These calculated values have been blurred a little, so none is exact

With approximate HSE06, we obtain for Mg occupying one B site and an empty B lattice site on neighbouring sites in BN in F-43m (remark: Mg_B–v_B(0) can rearrange into a lower defect; Mg_B–v_B can rearrange into a lower defect) a binding energy (positive if they attract) (between neutral defects) of 1.21 eV. Calculations on the Ge_Al-Ti_Al pair in α-Al2O3 with approximate HSE06 yield a reaction energy gain for Ge_Al(+1) + Ti_Al(+1) → Ge_Al–Ti_Al(+2) of -0.4 eV. With approximate HSE06, we obtain for Mg on Ga's site next to a vacancy of P in zinc-blende GaP (remark: v_P can rearrange into a lower defect) a binding energy (positive if they attract) (Mg_Ga(-1) + v_P(-1) → Mg_Ga–v_P(-2)) of 0.84 eV. Calculations on substitutional Ga on the Hf sublattice paired with Ga in place of one Hf atom in Hf0.5Zr0.5O2 in hafnia's polar orthorhombic form, with Hf and Zr in alternate (001) planes with approximate HSE06 (remark: the host may rearrange around Ga_Hf–Ga_Hf(0)) yield a pair binding energy (Ga_Hf(0) + Ga_Hf(0) → Ga_Hf–Ga_Hf(0)) of 1.57 eV. Calculations on the C_S-Cl_S pair in 2H-MoS2 with approximate HSE06 yield a Fermi-level-dependent binding energy at the valence band's top of -0.11 eV. Calculations on Al substituting for Ga next to a missing O atom in crystalline InGaZnO4, with Ga and Zn ordered in rows with approximate HSE06 yield a binding energy (positive if they attract) (Al_Ga(0) + v_O(0) → Al_Ga–v_O(0)) of 0.5 eV. With approximate HSE06, we obtain for a calcium vacancy beside a sodium atom occupying a calcium site in fluorite CaF2 (remark: the host may rearrange around Na_Ca–v_Ca(0); the host may rearrange around v_Ca(0)) a neutral complex dissociation energy of 1.12 eV. With approximate HSE06, we obtain for a Be_Ga substitution next to Si on the Sb site in zinc-blende GaSb in F-43m a binding energy (Fermi level at the conduction band's bottom) of -0.76 eV. Calculations on a H_i interstitial beside the oxygen vacancy in monoclinic HfO2 with approximate HSE06 yield an association energy for v_O(0) + H_i(-1) → v_O–H_i(-1) of 0.65 eV. Calculations on Si on Ga's site next to Sn on Ga's site in wurtzite GaN with approximate HSE06 yield a charge-conserving binding energy for Si_Ga(+1) + Sn_Ga(+1) → Si_Ga–Sn_Ga(+2) of 0.03 eV. Calculations on S at an O site next to a Ga interstitial in β-Ga2O3 in C2/m with approximate HSE06 (remark: S_O–Ga_i(+3) may not be converged) yield a binding energy (positive if they attract) (S_O(0) + Ga_i(+3) → S_O–Ga_i(+3)) of 0.17 eV. With approximate HSE06, we obtain for the Mg_C-C_i pair in diamond a binding energy (positive if they attract) (Mg_C(-1) + C_i(0) → Mg_C–C_i(-1)) of 4.3 eV. With approximate HSE, we obtain for a pair made of a vanadium atom occupying a Si lattice site and a Mg atom occupying a Si lattice site in 4H-carborundum a binding energy (positive if they attract) (Mg_Si(-1) + vanadium_Si(0) → Mg_Si–vanadium_Si(-1)) of 1.45 eV. Calculations on B occupying one Ga site next to a single In atom replacing Ga in zinc-blende GaAs with approximate HSE06 yield a binding energy (positive if they attract) (between neutral defects) of 0.22 eV. With approximate HSE06, we obtain for a complex of the In monovacancy and Zn substituting for In at nearest-neighbour separation in bixbyite In2O3 (remark: the host may rearrange around Zn_In–v_In(0)) a binding energy at E_F = mid-gap of 0.39 eV. With approximate HSE06, we obtain for Si on the Al site paired with Ti replacing an Al atom in wurtzite AlN in P63mc a pair binding energy (Si_Al(+1) + Ti_Al(+1) → Si_Al–Ti_Al(+2)) of -0.63 eV. With approximate HSE06, we obtain for a complex of Sb replacing a Ge atom and a Sb atom occupying a Ge site in germanium a binding energy with the Fermi level at the valence band's top of -0.33 eV. Calculations on N on the O site next to a H atom at an interstitial site in hafnon, HfSiO4 with approximate HSE06 yield a binding energy associated with N_O(-1) + H_i(+1) → N_O–H_i(0) of 2.7 eV. Calculations on the P_In-Si_In pair in zinc-blende InP with approximate HSE06 yield a binding energy of the +2 complex of -0.06 eV. Calculations on the V_S defect next to interstitial H in bulk 2H-WS2 with approximate HSE06 yield a binding energy of the 0 complex of 2.59 eV. With approximate HSE06, we obtain for the nearest-neighbour configuration of the Ge-on-Zr substitution and one Al atom in place of a host Zr atom in monoclinic ZrO2 in P21/c (remark: the host may rearrange around Al_Zr–Ge_Zr(+2); the host may rearrange around Al_Zr(+1)) a binding energy at E_F = the host's own trapped hole's level of 0.68 eV. Calculations on Sr in place of one La atom paired with a H atom at an interstitial site in rhombohedral perovskite LaAlO3 with approximate HSE06 yield a binding energy of the 0 complex of 0.32 eV. With approximate HSE06, we obtain for Ga occupying one Zn site as a nearest neighbour of N on the O sublattice in wurtzite ZnO a binding energy, neutral complex from neutral partners of 1.86 eV.